Task: estimate the ML-r2SCANh result for ordered Mg2Cd0.25Hg0.75As2 [P3m1, #156].
Answer: electronic part of the relative permittivity (ε_el) 11

Q: What does ML-r2SCAN+rVV10 give for melt-quenched amorphous AsSbTe (atomic ratio As:Sb:Te = 32:37:31) (remark: a learned potential made the glass)?
A: The dens. is 5.7 g/cc.

Task: estimate the ML-r2SCAN+rVV10 with HSE06 band edges result for Cu2GeSe3 (010) [Cc] covered by AlN (10-10) [P63mc].
Answer: ΔE_v (AlN relative to Cu2GeSe3) -2.4 eV

Q: What does ML-r2SCAN with hybrid band edges give for a GaN channel with an a-Si0.6Mg0.4O2 dielectric (remark: a learned potential made the glass; this method failed a lab check)?
A: The conduction band offset (Si0.6Mg0.4O2 minus GaN) is 3.4 eV.